## barium titanium oxide (BaTiO3) (#160), tantalum incorporated on the titanium sublattice (Ta_Ti), in the growth limit that most favours this defect
ML-r2SCAN with HSE06 band edges results
remark: further charges may be stable
energy of defect formation with the Fermi level at the gap centre: -1.41 eV

## Sr3SnHgTe4Ir4 (#164)
ML-HSE06 results
predicted energy band gap: 0.00 eV

## amorphous Sn0.6Al0.4O1.8/GaN
ML-r2SCAN with hybrid band edges results
remark: a learned potential made the glass; this method failed a lab check
conduction-edge offset (insulator relative to the semiconductor): -0.41 eV

## GaSb/In0.3125Al0.625Ga0.0625As0.375Sb0.625 on a (001) InAs substrate
ML-HSE06 with spin–orbit coupling results
remark: this method failed a lab check
VBO (first layer − the second layer): 0.46 eV

## potassium rubidium bismuth antimonide (K4Rb2BiSb) (#225)
ML-r2SCAN+rVV10, quasi-harmonic to first order results
mean linear thermal expansion coefficient at 300 K from r2SCAN: 35.6 ppm/°C

## Sr2AgAu3Hf4 (P-4m2)
ML-r2SCAN results
predicted energy band gap: 0.00 eV

## melt-quenched amorphous aluminum yttrium oxynitride (Al0.53Y0.47O0.734N0.51)
ML-r2SCAN results
remark: a learned potential made the glass
static dielectric constant ε0: 15.1

## Bi4In2S9 (P-3c1), Mg on In's site
ML-HSE06 results
remark: further charges may be stable
transition level ε(0/-) measured from the VBM: 0.00 eV

## melt-quenched amorphous Zr0.58Zn0.42O1.58
ML-r2SCAN results
remark: a learned potential made the glass
static dielectric constant ε0: 20.7

## Sr-Zn-In-Ni compound Sr4Zn6InNi6 (#148)
ML-PBEsol results
bulk modulus K: 67 GPa

## scandium aluminum oxide (ScAl3O6) (#2), aluminum self-interstitial (Al_i)
ML-DD-RSH-CAM results
remark: further charges may be stable
transition level ε(+/0) measured from the VBM: 7.35 eV

## trigonal Te(10-10) covered by cubic Mo3Ge(100)
ML-r2SCAN+rVV10 results
remark: this method failed a lab check
work of separation per unit area: 2.62 J m⁻²